Surrogate-model predictions

* I-42d AgGaTe2(101) on R-3m CuRhO2(10-14): estimated r2SCAN+rVV10 interfacial work of separation 1.16 J m-2
* Ba(110) deposited on Mo-terminated Mo3Si(110) (A15 type): estimated r2SCAN+rVV10 (remark: this method has passed no lab check, and failed one on pairs that react) interfacial work of separation 2.26 J m-2
* Fm-3m Mg2Si(111) on Fm-3m Na2O(110): estimated r2SCAN+rVV10 interfacial work of separation 1.43 J m-2
* tetragonal ZrH2(112)/orthorhombic SrCaSn(100) stack: estimated r2SCAN+rVV10 (remark: this method failed a lab check: work of separation) interfacial work of separation 1.55 J m-2
* MgCu2-type ScNi2(100)/hexagonal Pd2Ge(10-10) stack: estimated r2SCAN+rVV10 interfacial work of separation 3.79 J m-2
* rhombohedral Cs2O(0001)/tetragonal K2PtCl4(100) stack: estimated r2SCAN+rVV10 interfacial work of separation 0.33 J m-2
* rhombohedral B(01-12)/cubic Tl2PtCl6(100) stack: estimated r2SCAN+rVV10 interfacial work of separation 1.12 J m-2
* orthorhombic YSi(001)/B1 ThSe(100) stack: estimated r2SCAN+rVV10 interfacial work of separation 1.16 J m-2
* P4/mmm FePt(001) on Pm-3m LaPd3(110): estimated r2SCAN+rVV10 interfacial work of separation 3.41 J m-2
* tetragonal Mo2N(101)/orthorhombic Cr3C2(001) stack: estimated r2SCAN+rVV10 interfacial work of separation 5.07 J m-2
* orthorhombic CoGe2(110)/cubic AlAs(110) stack: estimated r2SCAN+rVV10 (remark: this method failed a lab check: work of separation) interfacial work of separation 1.46 J m-2
* monoclinic TaAs2(20-1)/cubic NaCl(100) stack: estimated r2SCAN+rVV10 (remark: this method failed a lab check: work of separation) interfacial work of separation 0.29 J m-2